Machine-learning estimates, not calculations

ML-DFT-HSE06 predicts that the complex formed by a magnesium-for-hafnium substitution and chromium in an interstitial position (Mg_Hf–Cr_i) in m-hafnium(IV) oxide (remark: shallow levels aren't counted) has a transition level above valence band (-1/-2) of 4.42 eV.